{"formula": "MnLu₂O₄·2H₂O(100) slab", "sg": "No. 15", "xc": "ML-RPBE", "RPBE-calculated adsorption energy E_ads for OH [eV]": 0.5}
{"formula": "CaPt₅ intermetallic", "sg": "No. 193", "case": "(101̄0) surface", "xc": "an ML model of the study of adsorption in HSE06+D4 (starting from r²SCAN's structures)", "E_ads(H) from HSE06+D4 [eV]": -1.0}
{"formula": "CaLaNi6Cu4", "sg": "P6/mmm", "case": "(21-31) surface", "xc": "an ML model of the study of adsorption in HSE06+D4 (starting from r²SCAN+rVV10's structures)", "E_ads(O) from HSE06+D4 [eV]": -1.1}
{"formula": "Tb₂SeO₆(101̄0) slab", "sg": "No. 150", "xc": "ML-RPBE", "RPBE adsorption energy of C [eV]": 3.9}
{"formula": "Sc2SnGe", "sg": "P63/mmc", "case": "(10-11) surface", "xc": "ML-RPBE", "RPBE adsorption energy of H [eV]": -0.3}
{"formula": "Ir₃Sb₂S₂(010) slab", "sg": "No. 12", "xc": "ML-r²SCAN", "r2SCAN E_ad(OH) [eV]": -0.2}
{"formula": "Ca₂DyCoB₂₄S₂(103) slab", "sg": "No. 99", "xc": "an ML model of the study of adsorption in HSE06 (starting from r²SCAN+rVV10's structures)", "HSE06-calculated sulfur adsorption energy ΔE_S [eV]": -2.2}
{"formula": "palladium monosilicide(210) slab", "sg": "No. 198", "xc": "ML-RPBE", "RPBE adsorption energy of N [eV]": -0.1}